A fitted model's guesses for possibly hypothetical materials (not calculations)

FrKCdSe2 in I-4m2 | ML-r2SCAN+rVV10 | hole eff. mass: 1.16 m0
ZrOCl2 in Pnna | ML-r2SCAN | hole eff. mass: 2.55 m0